Output of a DFT surrogate for materials that may not exist (not first-principles results):

Ni5OSe4 (P21, monoclinic) by ML-HSE06 -> estimated bandgap energy 0.26 eV
MgAlCdIn7As12 (Fdd2, orthorhombic) by ML-HSE06 -> estimated bandgap energy 0.76 eV
Hf3Sc3Cu10AgSn7 (Cmmm, orthorhombic) by ML-HSE06 -> estimated bandgap energy 0.00 eV
Nb2SrO6 (Pc, monoclinic) by ML-DD-RSH-CAM with spin-orbit coupling -> estimated bandgap energy 5.09 eV
Ag3SbSe4 (P4122) by ML-evGW0 -> estimated bandgap energy 0.48 eV
Cd4Te3Se (I-42m, tetragonal) by ML-G0W0 with spin-orbit coupling -> estimated bandgap energy 1.47 eV
Li3BP2O8 (Amm2, orthorhombic) by ML-HSE06 -> estimated bandgap energy 8.02 eV
K3Au3Cl8 (C2/c, monoclinic) by ML-HSE06 -> estimated bandgap energy 1.16 eV